Properties predicted by machine learning (not first-principles results).

| crystal | symmetry | theory | electron polaron effective mass [m_0] |
|---|---|---|---|
| Rb3CdCl5 | I4/mcm | ML-r2SCAN+rVV10 and r2SCAN | 1.32 |
| Ba2SmNbO6 | No. 87 | ML-r2SCAN meta-GGA | 1.55 |